Estimated by a model fitted to DFT

Y₃Ge₄(001) covered by Ni₃Sn₄(100); ML-predicted r2SCAN+rVV10; ideal work of separation (W_sep): 2.64 J/m2
Cmcm Pd3Te2(010) on Pnma Sb2S3(101); ML-predicted r2SCAN+rVV10 (remark: this method failed a lab check: work of separation); ideal work of separation (W_sep): 0.81 J/m2
C2/m CuAl(11-2) on P6/mmm YCu5(11-21); ML-predicted r2SCAN+rVV10; ideal work of separation (W_sep): 2.96 J/m2
Cu₃Au(111) bonded to orthorhombic perovskite-type LaInO₃(100); ML-predicted r2SCAN+rVV10 (remark: this method failed a lab check: a work of adhesion's change between two substrates); separation work: 1.26 J/m2
Pm-3m NbO(110) on P-3m1 MgI2(0001); ML-predicted r2SCAN+rVV10 (remark: this method failed a lab check: work of separation); ideal work of separation (W_sep): 0.42 J/m2
As₂S₃(010) covered by hexagonal NbN(101̄1); ML-predicted r2SCAN+rVV10 (remark: this method failed a lab check: work of separation); ideal work of separation (W_sep): 2.84 J/m2
NbSe₃(101̄) covered by MnPd(110); ML-predicted r2SCAN+rVV10; ideal work of separation (W_sep): 1.3 J/m2
rhombohedral Al₂O₃(011̄2) covered by Hf(101̄0); ML-predicted r2SCAN+rVV10 (remark: this method failed a lab check: work of separation); ideal work of separation (W_sep): 2.12 J/m2
Ti₂AlN(0001) covered by Hf₂Ge(101); ML-predicted r2SCAN+rVV10; ideal work of separation (W_sep): 3.78 J/m2
Na(110) covered by TbHg(100); ML-predicted r2SCAN+rVV10; ideal work of separation (W_sep): 0.93 J/m2
CaAgAs(101̄0) covered by PdCoO₂(0001); ML-predicted r2SCAN+rVV10 (remark: this method failed a lab check: work of separation); ideal work of separation (W_sep): 3.25 J/m2
P4/mmm CoPt(001) on Pna21 MgSiN2(100); ML-predicted r2SCAN+rVV10 (remark: this method failed a lab check: work of separation); ideal work of separation (W_sep): 2.65 J/m2